Predictions of a model fitted to DFT for known or invented materials (not simulated directly)

| Formula | Method | Valence band lineup (MgV₂O₆ measured from Bi₂Te₂Se) [eV] |
|---|---|---|
| monoclinic MgV₂O₆(001)/rhombohedral Bi₂Te₂Se(0001) heterostructure | ML-r2SCAN+rVV10 with HSE06 band edges | -2.54 |